Approximate values from a learned model for real and hypothetical materials (not calculations):

Within an ML model of a dielectric-dependent hybrid + SOC, the Y0.5La0.5ScO3/LaSc0.75Ga0.25O3 heterojunction, (001) orientation, at the in-plane lattice constant of LaGa0.5Y0.5O3 (remark: this method failed a lab check) is found to have a conduction band offset ΔEc (positive if lower in the first layer) of 0.11 eV. Within an ML model of a dielectric-dependent hybrid + SOC, SrSn0.75Ti0.25O3/PbZrO3 on KNbO3(001) (remark: this method failed a lab check) is found to have a conduction band offset ΔEc (positive if lower in the first layer) of -0.83 eV. the potassium tantalate/Bi0.5La0.5ScO3 heterojunction, (001) orientation, at the in-plane lattice constant of LaInO3 was studied in an ML model of a dielectric-dependent hybrid + SOC (remark: this method failed a lab check), where its conduction band offset ΔEc (positive if lower in the first layer) equals 0.90 eV. Within an ML model of a dielectric-dependent hybrid + SOC, the β-In0.5Al0.5GaO3/β-Al0.5In0.25Ga1.25O3 heterojunction, (−201) orientation, at the in-plane lattice constant of β-Ga2O3 (remark: this method failed a lab check) is found to have a conduction band offset ΔEc (positive if lower in the first layer) of 0.17 eV. Within an ML model of a dielectric-dependent hybrid + SOC, the Na0.5K0.5NbO3/sodium antimonate heterojunction, (001) orientation, at the in-plane lattice constant of Ba0.5Pb0.5SnO3 (remark: this method failed a lab check) is found to have a conduction band offset ΔEc (positive if lower in the first layer) of -0.88 eV. Within an ML model of a dielectric-dependent hybrid + SOC, the sodium niobate/strontium stannate heterojunction, (001) orientation, at the in-plane lattice constant of LaAlO3 (remark: this method failed a lab check) is found to have a conduction band offset ΔEc (positive if lower in the first layer) of 0.90 eV. the barium stannate/PbSn0.5Zr0.5O3 heterojunction, (001) orientation, at the in-plane lattice constant of BaSnO3 was studied in an ML model of a dielectric-dependent hybrid + SOC (remark: this method failed a lab check), where its conduction band offset ΔEc (positive if lower in the first layer) equals 1.52 eV. Within an ML model of a dielectric-dependent hybrid + SOC, the β-Ga2O3/β-Ga1.75Al0.25O3 heterojunction, (−201) orientation, at the in-plane lattice constant of β-Al0.5In0.25Ga1.25O3 (remark: this method failed a lab check) is found to have a conduction band offset ΔEc (positive if lower in the first layer) of 0.17 eV.